AcAsOS2 in P4/nmm by ML-r2SCAN+rVV10 shifted to the HSE06 gap => birefringence at long wavelengths 1.91
orthorhombic BeB<sub>2</sub>S<sub>4</sub> in Cccm, no. 66 by ML-r2SCAN shifted to the HSE06 gap => birefringence at long wavelengths 0.063
tetragonal CuFr<sub>2</sub>F<sub>8</sub> in I4/mmm, no. 139 by ML-r2SCAN shifted to the HSE06 gap => birefringence at long wavelengths 0.092
RbAg2YCl6 in R3 by ML-r2SCAN+rVV10 shifted to the HSE06 gap => birefringence at long wavelengths 0.0081
LiNiRhF6 in P42nm by ML-r2SCAN shifted to the HSE06 gap => birefringence at long wavelengths 0.041
MgB4 in Pnma by ML-r2SCAN shifted to the HSE06 gap => birefringence at long wavelengths 0.54
double perovskite TaLaCa<sub>2</sub>O<sub>6</sub> by ML-r2SCAN shifted to the HSE06 gap => birefringence at long wavelengths 0.030
orthorhombic Sr<sub>2</sub>TeO<sub>4</sub> in Pnma, no. 62 by ML-r2SCAN+U shifted to the HSE06 gap => birefringence at long wavelengths 0.086
hexagonal BiBr<sub>2</sub>F in P6<sub>3</sub>/mmc, no. 194 by ML-r2SCAN+rVV10 shifted to the HSE06 gap => birefringence at long wavelengths 0.132
monoclinic Mo<sub>2</sub>Hg<sub>2</sub>O<sub>7</sub> in P2/c, no. 13 by ML-r2SCAN shifted to the HSE06 gap => birefringence at long wavelengths 0.266
monoclinic FrNaGeOSeS in C2/m, no. 12 by ML-r2SCAN+rVV10 shifted to the HSE06 gap => birefringence at long wavelengths 0.196
monoclinic Cs<sub>2</sub>Sb<sub>2</sub>OF<sub>10</sub> in P2<sub>1</sub>/c, no. 14 by ML-r2SCAN shifted to the HSE06 gap => birefringence at long wavelengths 0.0111
orthorhombic Zr<sub>2</sub>N<sub>2</sub>Se in Immm, no. 71 by ML-r2SCAN shifted to the HSE06 gap => birefringence at long wavelengths 0.40
orthorhombic SiSnH<sub>6</sub>O in P2<sub>1</sub>2<sub>1</sub>2<sub>1</sub>, no. 19 by ML-r2SCAN shifted to the HSE06 gap with spin–orbit coupling => birefringence at long wavelengths 0.051
Ga3TiO6 in Cmcm by ML-r2SCAN+U shifted to the HSE06 gap => birefringence at long wavelengths 0.081
monoclinic TcCuO<sub>4</sub>Br in C2/m, no. 12 by ML-r2SCAN shifted to the HSE06 gap => birefringence at long wavelengths 0.261